Machine-learning estimates, not calculations

zinc-blende GaAs [F-43m], O on As's site next to Sc on Ga's site by ML-HSE06 => binding energy (positive if they attract) (O_As(+1) + Sc_Ga(0) → O_As–Sc_Ga(+1)) 0.75 eV
monoclinic InGaZnO₄ [P2/m, #10], Mn–Ba defect pair (Mnᵢ–Ba_Zn), ordered alloy by surrogate HSE06 => binding energy (positive if they attract) (Ba_Zn(0) + Mn_i(+3) → Ba_Zn–Mn_i(+3)) 0.13 eV
monoclinic HfO₂, Cu–C defect pair (Cuᵢ–C_Hf) by ML-HSE06 => binding energy (positive if they attract) (C_Hf(+1) + Cu_i(+3) → C_Hf–Cu_i(+4)) 1.01 eV
monoclinic Ga₂O₃, Na–B defect pair (Naᵢ–B_Ga) by surrogate HSE06 => binding energy (positive if they attract) (B_Ga(0) + Na_i(+1) → B_Ga–Na_i(+1)) 0.47 eV
h-BN, Si–Na defect pair (Si_N–Na_B) by estimated HSE06 => binding energy (positive if they attract) (between neutral defects) 4.81 eV
CdTe, N–Ca defect pair (Nᵢ–Ca_Cd) by estimated HSE06 => binding energy (positive if they attract) (between neutral defects) 0.33 eV
Si, Se–Ga defect pair (Se_Si–Ga_Si) by ML-estimated HSE06 => binding energy (positive if they attract) (between neutral defects) 1.89 eV
monoclinic ordered Hf₀.₅Zr₀.₅O₂ [Pc, #7], Zn–La defect pair (Zn_Hf–La_Hf), ordered alloy by ML-predicted HSE06 => binding energy (positive if they attract) (La_Hf(-1) + Zn_Hf(0) → La_Hf–Zn_Hf(-1)) 0.96 eV
zinc-blende Si₀.₅Ge₀.₅ [F-43m, #216], La–Ga defect pair (La_Ge–Ga_Ge), ordered alloy by estimated HSE06 => binding energy (positive if they attract) (Ga_Ge(-1) + La_Ge(-1) → Ga_Ge–La_Ge(-2)) -0.23 eV
3C-SiC, P–Be defect pair (P_Si–Be_Si) by surrogate HSE06 => binding energy (positive if they attract) (Fermi level at mid-gap) 0.86 eV
alpha-SnO [P4/nmm], Zn on Sn's site next to Zr on Sn's site by ML-predicted HSE06 => binding energy (positive if they attract) (Fermi level at mid-gap) 0.11 eV
monoclinic ZrO₂, P–As defect pair (P_Zr–As_Zr) by surrogate HSE06 => binding energy (positive if they attract) (between neutral defects) 2.3 eV
cubic Y₂O₃ [Ia-3, #206], vacancy–Ta defect pair (V_Y–Ta_Y) by ML-predicted HSE06 => binding energy (positive if they attract) (Ta_Y(+2) + v_Y(0) → Ta_Y–v_Y(+2)) 0.68 eV
2H-MoS₂ [P6₃/mmc, #194], Sr–N defect pair (Sr_Mo–N_S) by ML-HSE06 => binding energy (positive if they attract) (N_S(-1) + Sr_Mo(0) → N_S–Sr_Mo(-1)) 0.91 eV
tetragonal HfSiO₄ [I4₁/amd, #141], Sb–Ga defect pair (Sb_Hf–Ga_Hf) by estimated HSE06 => binding energy (positive if they attract) (Ga_Hf(-1) + Sb_Hf(-1) → Ga_Hf–Sb_Hf(-2)) -0.07 eV
low quartz (SiO₂), P–Lu defect pair (P_Si–Lu_Si) by ML-HSE06 => binding energy (positive if they attract) (Lu_Si(-1) + P_Si(-1) → Lu_Si–P_Si(-2)) 0.37 eV
bixbyite In₂O₃, F–Be defect pair (Fᵢ–Be_In) by surrogate HSE06 => binding energy (positive if they attract) (between neutral defects) 0.97 eV
GaN, Ni–Ca defect pair (Niᵢ–Ca_Ga) by surrogate HSE06 => binding energy (positive if they attract) (between neutral defects) 2.29 eV
beta-Si₃N₄ [P6₃/m, #176], La–Al defect pair (La_Si–Al_Si) by ML-estimated HSE06 => binding energy (positive if they attract) (Al_Si(0) + La_Si(+1) → Al_Si–La_Si(+1)) 0.62 eV
AlN, Fe–Al defect pair (Feᵢ–Al_N) by ML-estimated HSE06 => binding energy (positive if they attract) (Al_N(0) + Fe_i(0) → Al_N–Fe_i(0)) 1.74 eV
cubic diamond (C), Sn–In defect pair (Sn_C–In_C) by ML-predicted HSE06 => binding energy (positive if they attract) (between neutral defects) -0.02 eV
zinc-blende BAs, Sn–Si defect pair (Sn_B–Si_B) by ML-HSE06 => binding energy (positive if they attract) (Si_B(+1) + Sn_B(+1) → Si_B–Sn_B(+2)) -0.52 eV
α-Al2O3 [R-3c], Fe on Al's site next to S on O's site by ML-estimated HSE06 => binding energy (positive if they attract) (between neutral defects) 0.61 eV
InP, K–Cu defect pair (Kᵢ–Cu_In) by ML-predicted HSE06 => binding energy (positive if they attract) (Fermi level at the conduction band's bottom) 0.93 eV